These calculated values have been blurred a little, so none is exact.

Within approximate HSE, the binding energy (positive if they attract) (B_Si(0) + C_Si(+1) → B_Si–C_Si(+1)) for substitutional carbon on the silicon site complexed with substitutional boron on the silicon site in alpha-quartz O$_{2}$Si (P3$_{2}$21, #154) (remark: the host may rearrange around B_Si–C_Si(+1)) comes to about 1.2 eV.
According to approximate r²SCAN, the vacancy formation energy for vacancy-assisted diffusion of substitutional zinc on aluminum sites in Al (Fm-3m, #225, fcc) equals about 0.7 eV.
We report the approximate r²SCAN upper bound on the migration barrier (in all three dimensions) for tantalum interstitial migration in O$_{2}$Sn (P4$_{2}$/mnm, #136, rutile, +5 charge state) (remark: r2SCAN's barrier changed by -0.42 eV from the smaller supercell to the larger, so it may not be converged in the cell's size; The lowest form's or the saddle's largest moves, in the smaller cell and then in HSE06, add up to over 0.8 Å, so HSE06's value is less sure) as 1.80 eV.
Result for Sn(110) on top of Cu$_{2}$MgSiSe$_{4}$(010) (remark: this method failed a lab check: a barrier's change between two metals on one substrate), approximate r2SCAN+rVV10 with HSE06 band edges level, hole barrier: about 1.0 eV.
For reference, the approximate r2SCAN (Ansatz, on a learned potential's structure, mesh ang: 32) segregation energy per defect for Mo Σ3(112) GB + V_Mo (tight site, 4× cell) is about -0.53 eV.
According to approximate r²SCAN, the migration barrier (within the (0 0 1) plane) for Be migration by the interstitial mechanism in MoS2 (P63/mmc, bulk 2H, charge +2) equals 0.5 eV.
The entry for Tl in Ru at 450 K records the approximate r²SCAN segregation energy at the deepest site as -1.4 eV.
Approximate HSE predicts the metastable transition level below conduction band (+1/0) for substitutional arsenic on the tellurium site in zinc-blende CdTe (remark: the host may rearrange around As_Te(+1)) to be 1.4 eV.
Using approximate HSE06 + spin-orbit coupling, we find that the hole barrier from the first layer into the second for the Al$_{0.0625}$Ga$_{0.9375}$P–AlP$_{0.9375}$Sb$_{0.0625}$ heterointerface, coherently strained to (001)-oriented GaP is about 0.15 eV.
If you need the electron barrier from the lower sheet into the upper for SnSe2 on HfS3, approximate r2SCAN+rVV10 with HSE06 band edges gives -0.4 eV.
For a carbon interstitial complexed with a substitutional magnesium dopant in cubic diamond (C) (remark: Mg_C–C_i(+1) has rearranged away from the named sites), approximate HSE gives the transition level above valence band (+1/-1) as 2.64 eV.
